Q: What does ML-RPBE give for the (001) surface of ZrGe48 (Pmm2)?
A: The ΔE_N (RPBE) is 0.86 eV.

Q: What does ML-BEEF-vdW, on RPBE's structures give for the (001) face of Au2IrO3 (I4/mmm, no. 139)?
A: The ΔE_ads of O* (DFT, BEEF-vdW) is 2.38 eV.